Machine-learning estimates (not simulated directly).

We ran ML-HSE06 on monoclinic C12RbNF10 (space group C2) and found that its predicted electronic band gap is 3.60 eV.
When Tl4Ca3O9 (space group C2/m) is calculated with ML-r2SCAN+rVV10, the shear modulus G is 45.1 GPa.
When Al3GaCu2Pt2Rh4 (space group P-1) is calculated with ML-r2SCAN+rVV10, the E_f is -0.73 eV/atom.
When K solute in Ir at 900 K is calculated with ML-r2SCAN, the free energy of solute segregation to grain boundaries is -2.07 eV.
When Se on Mg's site in CdMg3Se4 (space group P-43m) is calculated with ML-HSE06 (remark: further charges may be stable), the (+/0) defect level above the top of the valence band is 0.92 eV.
We ran ML-HSE06 on triclinic K3Ba3Cr2AgTeO14 (space group P-1) and found that its predicted electronic band gap is 3.28 eV.
We ran ML-r2SCAN on rhombohedral Li4RuGa2 (space group R-3m) and found that its shear modulus G is 26.5 GPa.
When Ti3Ir (space group Pm-3n) is calculated with ML-r2SCAN, the orientation-averaged linear expansion coefficient α(300 K) is 7.3 ppm/°C.
We ran ML-r2SCAN on tetragonal MgZnBe6O8 (space group I-4m2) and found that its m_e* is 0.50 m0.
When a Li_Sr center in monoclinic SrSiS3 (space group C2/c) is calculated with ML-r2SCAN with HSE06 band edges (remark: further charges may be stable), the acceptor ionization energy (0/-) is 1.02 eV.
When the (10-10) hexagonal Ca5Sb3H surface (space group P63/mcm) (from the bulk band edges) is calculated with ML-r2SCAN, the IP is 4.04 eV.
We ran ML-LDA on the (10-11) surface of Mn3Zn3In3RuRh17 (space group R3) and found that its surface energy per unit area is 2.30 J m-2.
We ran ML-r2SCAN on trigonal BaHfV2O8 (space group P-3m1) (remark: without LO-TO splitting) and found that its maximum zone-center phonon frequency (no LO-TO splitting) is 991 cm-1.
When a-As25Se8S67 is calculated with ML-r2SCAN+rVV10 (remark: a learned potential made the glass), the elastic modulus is 12.0 GPa.
When P6/mmm NbB2(11-20) on Pm-3m BaSnO3(110), fit 3 is calculated with ML-r2SCAN+rVV10 (remark: this method failed a lab check), the work of separation per unit area is 2.35 J m-2.
When MnZn4Se5 (space group P3m1) (at 300 K) is calculated with ML-r2SCAN, the k_L (no isotope scattering) is 12.4 W/m-K.
When a-Ge7P7Se48S38 is calculated with ML-r2SCAN with HSE06's shift (remark: a learned potential made the glass; this method failed a lab check), the predicted optical band gap E_g from the Tauc plot is 1.86 eV.
We ran ML-r2SCAN with HSE06 band edges on the Ca5Si3/O-terminated diamond(001) interface (remark: this method failed a lab check) and found that its n-type barrier height is 3.52 eV.
We ran ML-r2SCAN on tetragonal Ba3SnO5 (space group I4/mcm) and found that its K_0 is 67 GPa.
When a Bi_Ra center in monoclinic Ra3Ge4P6 (space group P21/m) is calculated with an ML model of the study of a defect (r2SCAN, against HSE06's band edges) (remark: further charges may be stable), the defect formation energy E_f (E_F at midgap, most favorable chemical potentials) is 1.24 eV.
We ran ML-LDA on tetragonal V4GaSn (space group P4/mmm) and found that its K_0 is 171 GPa.
We ran ML-r2SCAN+rVV10 on a hexagonal CdSe(11-20)/SrWO4(112) stack (remark: this method failed a lab check) and found that its work of separation per unit area is 0.54 J m-2.
When single-layer PbI2/Rh(110) is calculated with ML-r2SCAN+rVV10 with HSE06 band edges (remark: this method failed a lab check), the n-type barrier height is 0.86 eV.
When triclinic Ac2(Ba2O4)3·6H2O (space group P-1) is calculated with ML-r2SCAN+rVV10, the K_0 is 47.5 GPa.